Estimated by a model fitted to DFT

Within surrogate r2SCAN meta-GGA, interstitial arsenic diffusion in GaN (P6₃mc, hexagonal) (wurtzite, 1+ charge state) is found to have a migration barrier of 1.06 eV.
Interstitial gold diffusion in ZrO₂ (P4₂/nmc, tetragonal) (tetragonal, 1- charge state) was studied in estimated HSE06 hybrid DFT, where its migration barrier equals 1.29 eV.
Within estimated HSE06 hybrid DFT, interstitial scandium diffusion in La₂O₃ (P3̄m1, trigonal) (hexagonal, 3+ charge state) is found to have a migration barrier of 1.26 eV.
Within ML-estimated r2SCAN meta-GGA, interstitial bromine diffusion in Sc₂O₃ (Ia3̄, cubic) (bixbyite, 1+ charge state) is found to have a migration barrier of 1.53 eV.